crystal; symmetry; theory; DOS at EF [per eV per atom]
Ti4ZnC2; Cmcm; ML-r2SCAN; 0.51
Co₂FZr; Fm3̄m; ML-PBEsol; 0.6